Machine-learning estimates, not calculations

At the estimated r2SCAN+rVV10 level, P-4m2 HgCdTe2(100) [zincblende (110)] on Fm-3m K2S(110) shows a W_sep of 0.39 J/m2.